ML-r2SCAN+rVV10 with HSE06 band edges predicts that La on Ho's site in CsHoCdTe3 in Cmcm (in the growth that favours it most) (remark: further charges may be stable) has a defect formation energy at mid-gap of 0.01 eV. ML-r2SCAN+U predicts that YMg<sub>5</sub>Al<sub>9</sub>O<sub>20</sub> in No. 2 has a modulus of rigidity of 113 GPa. ML-r2SCAN+rVV10 gives Ag(111) on top of S-terminated Ti<sub>2</sub>SC(0001) (remark: this method failed a lab check) an ideal work of separation of 1.49 J/m². ML-r2SCAN meta-GGA gives V<sub>O</sub><sup>×</sup> in MnO in No. 216 (O-rich limit) an E<sub>f</sub> of 5.00 eV. ML-r2SCAN meta-GGA predicts that La2NTeF in I-4m2 has a modulus of rigidity of 30.7 GPa. ML-r2SCAN meta-GGA gives an InGa<sub>4</sub>N<sub>5</sub>(1 3 0) slab in No. 82 an ionisation energy of 5.62 eV. ML-r2SCANh predicts that KNaTa<sub>2</sub>O<sub>6</sub> in No. 225 has a high-frequency dielectric constant of 4.58. ML-r2SCAN+rVV10 predicts that Cu<sub>2</sub>ZnSiTe<sub>4</sub>(001) [I-42m] on a CaO<sub>2</sub>(001) [I4/mmm] substrate (remark: this method failed a lab check) has an ideal work of separation of 0.53 J/m². ML-HSE06 hybrid DFT predicts that Sm<sub>Sr</sub> in Ba<sub>5</sub>SrTiO<sub>8</sub> in No. 61 (remark: further charges may be stable; 4f levels left out) has a donor level (0/+1) above E<sub>v</sub> of 3.89 eV. ML-r2SCAN meta-GGA predicts that the (10-11) surface of HfGeTe3 in P-31m has an ionisation energy of 5.02 eV. ML-r2SCAN+rVV10 gives an Ag(110) contact to ML GeS an unrelaxed interfacial cleavage energy of 0.88 J/m². ML-r2SCAN meta-GGA predicts that Si(111) with a Zr<sub>5</sub>Te<sub>4</sub> overlayer has an interfacial energy γ of 0.55 J/m². ML-r2SCAN meta-GGA predicts that the (01-18) surface of CdAl4Sb4S in R3m (from the bulk band edges) has an ionisation energy of 5.07 eV. ML-r2SCAN meta-GGA gives Lu<sub>5</sub>Te in No. 8 a K<sub>0</sub> of 53 GPa. ML-r2SCAN+rVV10 predicts that a C<sub>22</sub>H<sub>12</sub>S<sub>4</sub>(0 0 1) slab in No. 15 has an ionisation energy of 4.73 eV. ML-r2SCAN with HSE06's shift predicts that zirconium hafnium potassium oxide glass (Hf/(Zr+Hf+K) = 0.26, K/(Zr+Hf+K) = 0.15) (remark: a learned potential made the glass; this method failed a lab check) has an estimated Tauc-plot optical bandgap of 5.22 eV. ML-r2SCAN meta-GGA gives zirconium magnesium sodium titanium oxide glass (Mg/(Zr+Mg+Na+Ti) = 0.37, Na/(Zr+Mg+Na+Ti) = 0.15, Ti/(Zr+Mg+Na+Ti) = 0.02) (remark: a learned potential made the glass) a static relative permittivity of 16.7. ML-r2SCAN+rVV10 gives RhS<sub>6</sub>Cl<sub>3</sub> in No. 167 an isotopically pure average lattice thermal conductivity at 300 K (r2SCAN, BTE) of 1.49 W/m-K. ML-r2SCAN meta-GGA gives KAlTe<sub>3</sub> in No. 14 a formation energy of -0.74 eV atom⁻¹. ML-r2SCAN meta-GGA predicts that amorphous SiO2/HfO2 with an oxide layer of 50% Ac and 50% P (remark: a learned potential made the glass; this method failed a lab check; the HfO2 is largely crystalline) has a ΔV<sub>th</sub> of -0.501 V. ML-r2SCAN meta-GGA gives NaZnAgF4 in C2/c an average electron effective mass of 0.54 m0. ML-r2SCAN+rVV10 predicts that aluminum lutetium oxide glass (Al<sub>0.66</sub>Lu<sub>0.34</sub>O<sub>1.5</sub>) (remark: a learned potential made the glass) has a formation energy of -3.43 eV atom⁻¹. ML-r2SCAN meta-GGA predicts that a TbRuGe(11-20) slab in No. 187 has an electron work function of 3.80 eV. ML-r2SCAN+rVV10 gives the (0001) surface of TeSe2 in P-3m1 an ionisation energy of 5.70 eV.